These calculated values have been blurred a little, so none is exact

At the approximate HSE06 level, Sc on the Ga site paired with a N interstitial in wurtzite GaN (P63mc) shows a thermodynamic charge transition level (+1/0) from the valence band of 1.63 eV.
At the approximate HSE06 level, a hydrogen atom at an interstitial site beside a hydrogen atom at an interstitial site in rutile TiO2 (remark: sensitive to the host's soft mode) shows a position of the +2/0 level above the VBM of 2.72 eV.
At the approximate r2SCAN level, migration of interstitial Ti in BeO (P63mc) (wurtzite, charge +4) (remark: In r2SCAN another form that isn't compact lies up to 0.1 eV below the one that the barrier counts from) shows a kinetic barrier to long-range diffusion (within the (0 0 1) plane) of 1.61 eV.
At the approximate HSE06 level, N on O's site next to Si on Hf's site in Hf0.5Zr0.5O2 in hafnia's polar orthorhombic form, with Hf and Zr in alternate (001) planes (remark: N_O–Si_Hf(+4) has rearranged away from the named sites) shows an energy lowering upon pairing, N_O(+4) + Si_Hf(0) → N_O–Si_Hf(+4) of 3.23 eV.
According to approximate HSE06, a H_i interstitial in hexagonal La2O3 has a +1/-1 level, VBM-referenced of 4.23 eV.
At the approximate HSE06 level, Zr substituting for Hf with the Lu-on-Hf substitution as its nearest neighbour in monoclinic HfO2 shows a E(+1/0) − E_VBM of 0.22 eV.
At the approximate HSE06 level, the V_Al-V_N complex in wurtzite AlN (remark: v_Al can rearrange into a lower defect) shows a binding energy of the +1 complex of 2.58 eV.
According to approximate r2SCAN, N migration by the interstitial mechanism in Nb (Im-3m) (bcc) has a diffusion barrier (in all three dimensions) of 1.17 eV.